# Neural-network predictions for real and hypothetical materials (not simulated directly)

glassy S₁₄Sb₁₄Se₅₉Si₁₃ / ML-r2SCAN+D3 (remark: a learned potential made the glass) / per-atom formation energy -0.23 eV atom⁻¹
film of VIr₃ on diamond (001) / ML-DFT-r2SCAN / interface energy per unit area 4.38 J m-2
tetragonal CuMnAs (100)/tetragonal tin dioxide (101) / ML-r2SCAN+rVV10 with HSE06 band edges (remark: this method failed a lab check) / Φ_Bn -0.14 eV
SrMgB2O5 (Cm) / ML-DFT-r2SCAN / conduction-band effective mass 0.53 mₑ